Neither calculated nor measured, every value below is a machine-learned model's estimate of what the named method would find. Some random noise has been added.

The table lists the ML-r2SCAN segregation energy (dopant energy at the best interface site minus that inside the semiconductor) for P substituting for Ge placed at the amorphous TiZrO4-on-Ge(001) interface (remark: an idealized interface; a learned potential made the glass) as -0.9 eV.
Next is a single vanadium interstitial located at the SiGe(001)/Hf boundary (remark: an idealized interface), where ML-r2SCAN puts the segregation energy (dopant energy at the best interface site minus that inside the semiconductor) at -3.6 eV.
Property: dopant segregation energy; system: the Li_i defect at the plane of contact between HfOs and Si(110) (remark: an idealized interface); ML-r2SCAN value: -0.8 eV.
For the interface segregation energy (lowest-energy interface site minus semiconductor bulk site) of the Ge_Si substitutional defect at the interface between Pt3Ga and Si(001) (remark: an idealized interface), ML-r2SCAN yields -0.1 eV.
Result for Be on a host lattice site at the Si(111) face beneath a layer of CuAl (remark: an idealized interface), ML-r2SCAN level, interface segregation energy (lowest-energy interface site minus semiconductor bulk site): about -1.5 eV.
In the ML-r2SCAN description of vanadium at an interstitial site at an interface site in the Pd5B2 (relaxed from COD 1525620)/Si(111) stack (remark: an idealized interface), the bulk-to-interface segregation energy is -1.58 eV.
Applied to one C atom in place of a host Si atom at the boundary between Si(111) and a film of RhSn2 (remark: an idealized interface), ML-r2SCAN gives the segregation energy as -0.4 eV.
ML-r2SCAN | the Ta/Ge(001) heterointerface hosting interstitial Co (remark: an idealized interface) | dopant segregation energy (best interface site relative to the semiconductor interior, negative if the interface is preferred) | -2.2 eV
